Surrogate-model predictions

[ML-predicted r2SCAN+rVV10] film of TiRu(110) (Pm3̄m) on CaAg(111) (Cmcm): ideal work of separation = 2.38 J/m^2
[ML-predicted r2SCAN+rVV10] film of MnTiO₃(011̄2) (R3̄) on AlGa₃N₄(010) (Cm) [wurtzite (11-20)]: ideal work of separation = 2.64 J/m^2
[ML-predicted r2SCAN+rVV10] I4/mmm Ba2SnO4(001) on Fm-3m Ba2MgWO6(100): ideal work of separation = 2.55 J/m^2
[ML-predicted r2SCAN+rVV10] film of Ag₂GeS₃(100) (Cmc2₁) on HoNiSb(110) (F4̄3m): ideal work of separation = 1.37 J/m^2
[ML-predicted r2SCAN+rVV10] I4/mmm HfH2(112) on P213 RuGe(100) (remark: this method failed a lab check: work of separation): ideal work of separation = 3.42 J/m^2
[ML-predicted r2SCAN+rVV10] film of Sm(0001) (P6₃/mmc) on Nb₄AlC₃(0001) (P6₃/mmc): ideal work of separation = 3.24 J/m^2
[ML-predicted r2SCAN+rVV10] film of LaRh₂(111) (Fd3̄m) on TaN(112̄0) (P6̄2m): ideal work of separation = 2.76 J/m^2
[ML-predicted r2SCAN+rVV10] R-3m Sr3V2O8(0001) on Pnma GdScO3(110): ideal work of separation = 1.36 J/m^2
[ML-predicted r2SCAN+rVV10] film of NdB₆(111) (Pm3̄m) on SrS(100) (Fm3̄m) (remark: this method failed a lab check: work of separation): ideal work of separation = 0.57 J/m^2
[ML-predicted r2SCAN+rVV10] film of RuB₂(100) (Pmmn) on HfB₁₂(111) (Fm3̄m): ideal work of separation = 4.68 J/m^2
[ML-predicted r2SCAN+rVV10] film of Co(100) (Fm3̄m) on CaSnO₃(010) (Pnma) (remark: this method failed a lab check: work of separation): ideal work of separation = 2.25 J/m^2
[ML-predicted r2SCAN+rVV10] film of NbSe₂(0001) (P6₃/mmc) on Mg₂Ge(111) (Fm3̄m) (remark: this method failed a lab check: work of separation): ideal work of separation = 0.99 J/m^2
[ML-predicted r2SCAN+rVV10] film of PtAl(100) (P2₁3) on BiF₃(010) (Pnma) (remark: this method failed a lab check: work of separation): ideal work of separation = 1.07 J/m^2
[ML-predicted r2SCAN+rVV10] Fd-3m Ti2C(100) on P213 FeSi(100) (remark: this method failed a lab check: work of separation): ideal work of separation = 4.46 J/m^2
[ML-predicted r2SCAN+rVV10] film of MoO₂(001) (P4₂/mnm) on LaNi₂(110) (Fd3̄m): ideal work of separation = 2.35 J/m^2
[ML-predicted r2SCAN+rVV10] Fm-3m Fe3Al(110) on I-42d CuGaSe2(101) (remark: this method failed a lab check: work of separation): ideal work of separation = 1.81 J/m^2
[ML-predicted r2SCAN+rVV10] Fm-3m BaSe(100) on P42/mnm ZnF2(100): ideal work of separation = 0.75 J/m^2
[ML-predicted r2SCAN+rVV10] film of Al(100) (Fm3̄m) on MnSb(101̄1) (P6₃/mmc): ideal work of separation = 1.95 J/m^2
[ML-predicted r2SCAN+rVV10] film of LiCoO₂(101̄4) (R3̄m) on La₄Ti₃O₁₂(101̄4) (R3̄): ideal work of separation = 0.97 J/m^2
[ML-predicted r2SCAN+rVV10] film of Pt(110) (Fm3̄m) on Y₂C(0001) (R3̄m): ideal work of separation = 4.63 J/m^2
[ML-predicted r2SCAN+rVV10] film of Pd₃S(001) (Cmcm) on V₂MoO₈(010) (Cmm2) (remark: this method failed a lab check: work of separation): ideal work of separation = 1.49 J/m^2
[ML-predicted r2SCAN+rVV10] film of Ta₂GaC(0001) (P6₃/mmc) on ZrRh₃(111) (Pm3̄m): ideal work of separation = 5.41 J/m^2
[ML-predicted r2SCAN+rVV10] film of MnAs(101̄0) (P6₃/mmc) on AlInAs₂(001) (P4̄m2) [zincblende (100)] (remark: this method failed a lab check: work of separation): ideal work of separation = 0.88 J/m^2
[ML-predicted r2SCAN+rVV10] P21/m In6S7(001) on P3121 GeO2(10-11): ideal work of separation = 0.89 J/m^2
[ML-predicted r2SCAN+rVV10] film of MgB₂(101̄1) (P6/mmm) on Ni₃N(101̄1) (P6₃22): ideal work of separation = 4.2 J/m^2
[ML-predicted r2SCAN+rVV10] Sn(100)–BeAl₂O₄(100) (olivine type) interface (remark: this method failed a lab check: a work of adhesion's change between two substrates): ideal work of separation = 0.94 J/m^2
[ML-predicted r2SCAN+rVV10] film of Nb₂Se(001) (C2/m) on Ni₃C(101̄4) (R3̄c): ideal work of separation = 2.5 J/m^2
[ML-predicted r2SCAN+rVV10] film of Mn₅Ge₃(101̄0) (P6₃/mcm) on Ba₃GeO(010) (Pnma) (remark: this method failed a lab check: work of separation): ideal work of separation = 1.17 J/m^2
[ML-predicted r2SCAN+rVV10] P4/mmm FePt(100) on I4/mmm Sr2ZnN2(001) (remark: this method failed a lab check: work of separation): ideal work of separation = 1.44 J/m^2
[ML-predicted r2SCAN+rVV10] Fm-3m Co2MnGa(111) on I4/mmm Gd2BiO2(101): ideal work of separation = 2.25 J/m^2
[ML-predicted r2SCAN+rVV10] film of HgF₂(110) (Fm3̄m) on Ge(110) (Fd3̄m): ideal work of separation = 2.4 J/m^2
[ML-predicted r2SCAN+rVV10] film of Ni(111) (Fm3̄m) on Co₂Al₉(101) (P2₁/c): ideal work of separation = 3.79 J/m^2